Estimates for ideal, clean interfaces

Q: What does ML-r2SCAN+rVV10 give for cubic LiZn (110) covered by fcc Al (110)?
A: The work of separation is 1.66 J m⁻².

Q: What does ML-r2SCAN+rVV10 give for hexagonal BaNiO3 (11-20) covered by cubic RuSi (100)?
A: The work of separation is 1.84 J m⁻².

Task: estimate the ML-r2SCAN+rVV10 result for CuAu(101) on ZrC(001) (rock salt structure) (remark: this method has passed no lab check, and failed one on pairs that react).
Answer: work of separation 2.13 J m⁻²

Task: estimate the ML-r2SCAN+rVV10 result for I4/mcm Ta2Si(211) on Im-3m Cr(110).
Answer: work of separation 4.33 J m⁻²

Q: What does ML-r2SCAN+rVV10 give for cubic Ca3SnO (110) covered by zircon-type YVO4 (100)?
A: The work of separation is 1 J m⁻².

Task: estimate the ML-r2SCAN+rVV10 result for trigonal ZrTe2 (0001) covered by tetragonal Mo3B2 (201).
Answer: work of separation 1.08 J m⁻²

Task: estimate the ML-r2SCAN+rVV10 result for Pm-3m Fe4N(111) on P63/mmc Ru(10-10).
Answer: work of separation 5.17 J m⁻²

Q: What does ML-r2SCAN+rVV10 give for tetragonal TiSb2 (110) covered by cubic La (111)?
A: The work of separation is 2.35 J m⁻².

Q: What does ML-r2SCAN+rVV10 give for orthorhombic Sc2Te3 (001) covered by cubic RbH (110)?
A: The work of separation is 0.9 J m⁻².

Task: estimate the ML-r2SCAN+rVV10 result for MoSi2-type TaNi2 (001) covered by orthorhombic Pt2Ge3 (201).
Answer: work of separation 3.48 J m⁻²

Q: What does ML-r2SCAN+rVV10 give for monoclinic Cu2SiS3 (010) covered by rhombohedral MnTiO3 (10-14)?
A: The work of separation is 1.09 J m⁻².

Task: estimate the ML-r2SCAN+rVV10 result for zinc-blende BeTe (111)A covered by hexagonal Hf5Al3N (0001) (remark: this method failed a lab check: work of separation).
Answer: work of separation 2.45 J m⁻²

Task: estimate the ML-r2SCAN+rVV10 result for cubic GaSb (100) covered by defect chalcopyrite ZnAl2Te4 (100).
Answer: work of separation 0.94 J m⁻²

Task: estimate the ML-r2SCAN+rVV10 result for chalcopyrite AgAlTe2 (110) covered by perovskite GdGaO3 (001).
Answer: work of separation 0.75 J m⁻²

Task: estimate the ML-r2SCAN+rVV10 result for TiAl (101) in contact with spinel-structured MgGa2O4 (001) (remark: this method failed a lab check: a work of adhesion's change between two substrates).
Answer: work of separation 1.27 J m⁻²

Q: What does ML-r2SCAN+rVV10 give for hexagonal NbSe2 (0001) covered by orthorhombic Ag3Sn (001)?
A: The work of separation is 0.87 J m⁻².

Q: What does ML-r2SCAN+rVV10 give for hexagonal PtSn (10-11) covered by cubic TiIr3 (100)?
A: The work of separation is 3.67 J m⁻².

Q: What does ML-r2SCAN+rVV10 give for chalcopyrite AgAlTe2 (101) covered by cubic LaSe (100) (remark: this method failed a lab check: work of separation)?
A: The work of separation is 0.97 J m⁻².

Task: estimate the ML-r2SCAN+rVV10 result for tetragonal TiAl3 (112) covered by tetragonal Ti5Te4 (100).
Answer: work of separation 0.97 J m⁻²

Q: What does ML-r2SCAN+rVV10 give for α-Ga (111) covered by trigonal Ta2C (0001)?
A: The work of separation is 3.72 J m⁻².

Q: What does ML-r2SCAN+rVV10 give for R-3m MgB9N(10-11) on P42/mnm MgF2(101)?
A: The work of separation is 0.81 J m⁻².

Task: estimate the ML-r2SCAN+rVV10 result for R-3m CaGa2As2(10-14) on Pnma BaI2(100).
Answer: work of separation 0.35 J m⁻²

Q: What does ML-r2SCAN+rVV10 give for hexagonal ZnO (10-10) covered by C15 HfMo2 (100) (remark: this method failed a lab check: work of separation)?
A: The work of separation is 2.94 J m⁻².

Task: estimate the ML-r2SCAN+rVV10 result for orthorhombic ZrGeTe4 (010) covered by cubic SiC2N4 (110).
Answer: work of separation 0.12 J m⁻²

Task: estimate the ML-r2SCAN+rVV10 result for Pmmn Ag3Sn(001) on P63/mmc VP(10-10).
Answer: work of separation 1.51 J m⁻²

Q: What does ML-r2SCAN+rVV10 give for tetragonal Rb2CaH4 (001) covered by orthorhombic Nb5B6 (010) (remark: this method failed a lab check: work of separation)?
A: The work of separation is 0.65 J m⁻².

Task: estimate the ML-r2SCAN+rVV10 result for Pm-3m PrB6(111) on I41/amd BaCu2O2(100) (remark: this method failed a lab check: work of separation).
Answer: work of separation 1.2 J m⁻²

Task: estimate the ML-r2SCAN+rVV10 result for rock-salt HoS (100) covered by cubic Sr3SnO (100).
Answer: work of separation 1.04 J m⁻²

Q: What does ML-r2SCAN+rVV10 give for orthorhombic ScGe (010) covered by rock-salt HoS (100)?
A: The work of separation is 1.85 J m⁻².

Task: estimate the ML-r2SCAN+rVV10 result for Fm-3m PbF2(111) on P2/c ScTaO4(010).
Answer: work of separation 0.98 J m⁻²

Task: estimate the ML-r2SCAN+rVV10 result for sulvanite-type Cu3TaTe4 (100) covered by bcc Cs (100) (remark: this method failed a lab check: work of separation).
Answer: work of separation 0.89 J m⁻²

Q: What does ML-r2SCAN+rVV10 give for B2 HoMg (100) covered by cubic HfB12 (100)?
A: The work of separation is 4.3 J m⁻².